Values estimated by a neural network for known or invented materials (not first-principles results)

When BAlSe2 [C2/c] is calculated with ML-r²SCAN+rVV10, the predicted least direct gap is 1.77 eV.

When K2VO2Cl [C2/m] is calculated with ML-r²SCAN+U, the predicted least direct gap is 1.69 eV.

When SrAg2PdF6 [P21/c] is calculated with ML-HSE, the predicted least direct gap is 3.34 eV.

We ran ML-r²SCAN on ordered BeZn0.5Cd1.5S3 [R3] and found that its predicted least direct gap is 2.50 eV.

When ordered SrAl2Si0.5Ge0.5N4 [Pmn21] is calculated with ML-HSE, the predicted least direct gap is 4.26 eV.

When Li2NaTlS3 [P21/c] is calculated with ML-HSE, the predicted least direct gap is 2.47 eV.

We ran ML-r²SCAN+rVV10 on Pa3AsO6 [P21] and found that its predicted least direct gap is 1.22 eV.

We ran ML-r²SCAN+U on Cu5Fe2O2(PO4)4 [C2/m] and found that its predicted least direct gap is 1.72 eV.

When Rb3SbSe4 [Pnma] is calculated with ML-HSE, the predicted least direct gap is 2.42 eV.

When Na2BN2H [I4/mmm] is calculated with ML-r²SCAN0, the predicted least direct gap is 5.45 eV.

When SrVS3 [Cmc21] is calculated with ML-HSE, the predicted least direct gap is 1.83 eV.

We ran ML-HSE on Ba2PbB6O12 [R-3c] and found that its predicted least direct gap is 5.64 eV.

We ran ML-HSE on Be4N2Te [I-4m2] and found that its predicted least direct gap is 2.23 eV.

When Ba8AuAs5 [I-4] is calculated with ML-r²SCAN, the predicted least direct gap is 1.30 eV.

We ran ML-r²SCAN on Ac6Zr3Te2Se4N6 [I4/mmm] and found that its predicted least direct gap is 0.69 eV.

We ran ML-r²SCAN+rVV10 on Sn2VO4H [P21/c] and found that its predicted least direct gap is 1.03 eV.